# Estimates from a network trained on simulations (not calculations)

Compound  Space group  System  Functional  Result
Ca₅MnSe₆  C2/m  for T = 300 K  ML-r2SCAN+rVV10  median speed (heat carriers) 2.51 km/s
Sr₃Fe₂NdO₉  P-3m1  -  ML-r2SCAN+U  elastic constant (C44) 70.7 GPa